All values below are estimates from a machine-learned model of what the named method would give, not calculations or measurements. Some random noise has been added.

Evaluating the segregation energy (negative when the best interface site is more stable than a site inside the semiconductor) for the C-on-Si substitution at the rhodium silicide/silicon(100) interface (remark: an idealized interface) with ML-DFT-r2SCAN gives -0.91 eV.
The ML-DFT-r2SCAN prediction for the interface segregation energy of the Nb₃Au₂/germanium(100) interface with a single Ti interstitial (remark: an idealized interface) is about -2.54 eV.
ML-DFT-r2SCAN puts the work of separation for the interface between ruthenium(0001) and PdCoO₂(011̄2) containing 1.3e15 atoms/cm² of N (remark: not checked against measurements) at 1.1 J/m2.
This section concerns a vacancy whose nearest neighbours include four C in diamond cubic Si (Fd-3m) after capturing vanadium at an interstitial site (remark: all defects neutral), whose binding energy of the added interstitial in ML-DFT-HSE06 is 2.9 eV.
Result for a film of titanium(0001) on Sr-terminated strontium hafnate (010) with an amount of S equivalent to 3/4 ML at the interface (remark: this method failed a lab check: a work of adhesion's change between two substrates), ML-r²SCAN+rVV10 level, relaxed interfacial work of separation: 1.04 J/m2.
Turning to Sb on O's site next to interstitial Co in α-Al2O3 (R-3c), the ML-DFT-HSE06 complex binding energy (neutral defects, > 0 is attractive) amounts to 5.0 eV.
The value we adopt for the ML-r²SCAN+rVV10 relaxed work of separation (cost per unit area of detaching the film, with the impurity on the more favourable face) of osmium(0001) on β-gallia-structured gallium oxide (100) with a sheet density of 1.9e14 Cl atoms per cm² where the two meet (remark: this method failed a lab check: a work of adhesion's change between two substrates) is about 0.42 J/m2.
We consider an adsorbed Mo atom and an adsorbed Al atom in adjacent positions in the monolayer molybdenum disulfide lattice, for which the ML-DFT-HSE06 complex binding energy (sum of the two neutral formation energies minus that of the neutral pair) is about 1.7 eV.
For the Nb(Si)-Ru(Si) associate in zinc-blende Si0.5Ge0.5 (chemically ordered alloy), ML-DFT-HSE06 gives the binding energy for neutral defects (isolated defects minus complex) as 0.65 eV.
Property: bulk-to-interface transfer energy (dopant energy at the best interface site minus that in the semiconductor); system: the scandium monogermanide/silicon(100) heterointerface hosting an interstitial Mn atom (remark: an idealized interface); ML-DFT-r2SCAN value: -2.03 eV.
At the ML-DFT-HSE06 level, the trapping energy (energy released when the neutral cluster binds one more neutral interstitial) for a single Pd interstitial held at a single Te2V defect in germanium is 2.4 eV.
For a single Zr interstitial in the interfacial region of Zr₅Ge₃/silicon(111) (remark: an idealized interface), the segregation energy (final minus initial energy as the dopant leaves the semiconductor interior for the best interface site) at the ML-DFT-r2SCAN level of theory is about -2.7 eV.
Checked the ML-DFT-r2SCAN interfacial dopant segregation energy for a single Ag interstitial sitting between the titanium film and the silicon(110) surface (remark: an idealized interface) and got -2.4 eV.
Modelling one N atom in place of a host Si atom in the interfacial region of gadolinium disilicide (ThSi2 type)/silicon(100) (remark: an idealized interface) with ML-DFT-r2SCAN, one finds that the segregation energy (best interface site versus semiconductor bulk, negative values favour pile-up) is -2.26 eV.
If you need the interface segregation energy (lowest-energy interface site minus semiconductor bulk site) for Bi on a host lattice site at the interface of copper monotelluride on silicon(100) (remark: an idealized interface), ML-DFT-r2SCAN gives -1.5 eV.
The ML-DFT-r2SCAN prediction for the interfacial dopant segregation energy of a single Sb atom replacing Si at the interface between copper and silicon(100) (remark: an idealized interface) is about -0.69 eV.
The table lists the ML-DFT-HSE06 binding energy (energy cost of separating the pair) for neutral defects for Ge on Sn's site next to interstitial Zn in alpha-SnO (P4/nmm) as 0.9 eV.
Based on ML-DFT-r2SCAN, the best-site segregation energy (interface minus semiconductor interior) for Pd at an interstitial site at the interface of a-TiO₂ on germanium(100) (remark: an idealized interface; a learned potential made the glass) is estimated at -0.7 eV.
